Calculated results with some random noise added

Q: What does approximate HSE06 hybrid DFT give for a complex of a hafnium-on-gallium substitution and an oxygen monovacancy in beta-Ga2O3 [C2/m]?
A: The complex binding energy (positive = bound) for neutral pair from neutral constituents is -0.69 eV.